Neural-network predictions for materials that may not exist (not simulated directly)

When a neutral Mg monovacancy (VMg) in MgCrRhS<sub>4</sub> (#74) (magnesium chemical potential at its upper limit) is calculated with ML-r2SCAN+rVV10, the formation energy is 4.79 eV.
We ran ML-r2SCAN+rVV10 on RuB<sub>2</sub>(110) [Pmmn] on CoB(210) [Pnma] (remark: this method failed a lab check) and found that its work of separation is 3.96 J/m².
When amorphous Ta65Hf35 oxide is calculated with ML-r2SCAN (remark: a learned potential made the glass), the static dielectric constant is 18.3.
We ran ML-r2SCAN on Al–Si–K–O glass (17.7 at.% Al, 16.5 at.% Si, 4.2 at.% K and 61.6 at.% O) (remark: a learned potential made the glass) and found that its static dielectric constant is 5.79.
We ran ML-r2SCAN on K on Ga2AsP(001) and found that its interface energy is -0.11 J/m².
We ran ML-r2SCAN on the Au(Hg) alloy at 900 K and found that its free energy of segregation to grain boundaries is -0.25 eV.
When RbFe2Cu16Bi2S15 (P21) is calculated with ML-r2SCAN, the hole mass is 2.64 m_e.
When V on Li's site in HLiGaNbO5 (P4/nmm) is calculated with ML-r2SCAN with HSE06 band edges (remark: further charges may be stable), the transition level above valence band (+1/0) is 4.27 eV.